Cu₂MgSiTeSe₃ (space group Cm), O substituting for Si, in the growth limit that most favours this defect by ML-r²SCAN with HSE06 band edges (remark: further charges may be stable) -> formation energy with the Fermi level at midgap 3.63 eV
LiAl₂SbS₂ (space group I4̄m2), C substituting for Sb by an ML model of the study of a defect (r²SCAN+rVV10, against HSE06's band edges) (remark: further charges may be stable) -> defect formation energy (DFE) with EF at the center of the band gap, under defect-favoring growth conditions 1.23 eV
Hf₃Pd₄Bi₄ (space group I4̄2m), vacancy on the Hf sublattice, in the growth limit that most favours this defect by ML-r²SCAN with HSE06 band edges (remark: further charges may be stable) -> formation energy with the Fermi level at midgap 2.15 eV
BaPdS2 (space group Cmcm), Ba on Pd's site, in the growth that favours it most by ML-r²SCAN+rVV10 with HSE06 band edges (remark: further charges may be stable) -> formation energy with the Fermi level at midgap 1.95 eV
cadmium pyrotantalate (Cd₂Ta₂O₇) (space group Fd3̄m), Cu in an interstitial position by an ML model of the study of a defect (r²SCAN, against HSE06's band edges) (remark: further charges may be stable) -> defect formation energy (DFE) with EF at the center of the band gap, under defect-favoring growth conditions 0.71 eV
CdInPS (space group R3m), Li substituting for In by an ML model of the study of a defect (r²SCAN+rVV10, against HSE06's band edges) (remark: further charges may be stable) -> defect formation energy (DFE) with EF at the center of the band gap, under defect-favoring growth conditions 2.16 eV
lanthanum tantalate (LaTaO₄) (space group C2/c), O interstitial, in the growth limit that most favours this defect by ML-r²SCAN with HSE06 band edges (remark: further charges may be stable) -> formation energy with the Fermi level at midgap 1.67 eV
Ba₂Sn (space group Pnma), Er substituting for Ba, in the growth limit that most favours this defect by ML-r²SCAN with HSE06 band edges (remark: further charges may be stable) -> formation energy with the Fermi level at midgap 0.16 eV
Ba₃Si₂As₄ (space group C2/c), Se substituting for As, in the growth limit that most favours this defect by ML-r²SCAN+rVV10 with HSE06 band edges (remark: further charges may be stable) -> formation energy with the Fermi level at midgap 0.59 eV
dicalcium stannide (Ca₂Sn) (space group Pnma), La substituting for Ca, in the growth limit that most favours this defect by ML-r²SCAN with HSE06 band edges (remark: further charges may be stable) -> formation energy with the Fermi level at midgap 0.08 eV
Ba5Sb2O10 (space group Cmc21), Al on Sb's site, in the growth that favours it most by ML-r²SCAN with HSE06 band edges (remark: further charges may be stable) -> formation energy with the Fermi level at midgap 1.06 eV
Th₉Cu₆P₃₄ (space group Pbcm), Tm substituting for Th, in the growth limit that most favours this defect by ML-r²SCAN with HSE06 band edges (remark: further charges may be stable) -> formation energy with the Fermi level at midgap 0.48 eV
Li₄Ce₃YSe₈ (space group R3̄m), Cd substituting for Li by an ML model of the study of a defect (r²SCAN+rVV10, against HSE06's band edges) (remark: further charges may be stable) -> defect formation energy (DFE) with EF at the center of the band gap, under defect-favoring growth conditions 0.35 eV
Zn₃BeSe₄ (space group I4̄2m), vanadium substituting for Zn, in the growth limit that most favours this defect by ML-r²SCAN with HSE06 band edges (remark: further charges may be stable) -> formation energy with the Fermi level at midgap 1.19 eV
GeTeS (space group P21/c), Te vacancy, in the growth that favours it most by ML-r²SCAN+rVV10 with HSE06 band edges (remark: further charges may be stable) -> formation energy with the Fermi level at midgap 1.05 eV
Ge4TeS3 (space group P-1), In on Ge's site by an ML model of the study of a defect (r²SCAN+rVV10, against HSE06's band edges) (remark: further charges may be stable) -> defect formation energy (DFE) with EF at the center of the band gap, under defect-favoring growth conditions 0.61 eV
Ca₄HfO₆ (space group R3̄c), Ga substituting for Hf, in the growth limit that most favours this defect by ML-r²SCAN with HSE06 band edges (remark: further charges may be stable) -> formation energy with the Fermi level at midgap -0.51 eV
Ag₂BeGeSe₄ (space group Cm), Be antisite on the Ge site, in the growth limit that most favours this defect by ML-r²SCAN with HSE06 band edges (remark: further charges may be stable) -> formation energy with the Fermi level at midgap 0.79 eV
calcium pyrotantalate (Ca₂Ta₂O₇) (space group C2/m), F substituting for O, in the growth limit that most favours this defect by ML-r²SCAN with HSE06 band edges (remark: further charges may be stable) -> formation energy with the Fermi level at midgap -0.09 eV
Hf₂TeSe₆ (space group C2/m), F substituting for Te, in the growth limit that most favours this defect by ML-r²SCAN+rVV10 with HSE06 band edges (remark: further charges may be stable) -> formation energy with the Fermi level at midgap 1.11 eV
La₂Zr₂O₅Se₂ (space group I4/mmm), vacancy on the Zr sublattice, in the growth limit that most favours this defect by ML-r²SCAN with HSE06 band edges (remark: further charges may be stable) -> formation energy with the Fermi level at midgap 3.30 eV
MgSnAsP (space group I2₁2₁2₁), Al substituting for Mg, in the growth limit that most favours this defect by ML-r²SCAN+rVV10 with HSE06 band edges (remark: further charges may be stable) -> formation energy with the Fermi level at midgap 0.29 eV
Ba8Al4Pt3S9 (space group Cm), As on S's site by an ML model of the study of a defect (r²SCAN, against HSE06's band edges) (remark: further charges may be stable) -> defect formation energy (DFE) with EF at the center of the band gap, under defect-favoring growth conditions 0.57 eV
BaFe2Se3 (space group Pm), Fe vacancy, in the growth that favours it most by ML-r²SCAN+rVV10 with HSE06 band edges (remark: further charges may be stable) -> formation energy with the Fermi level at midgap 0.66 eV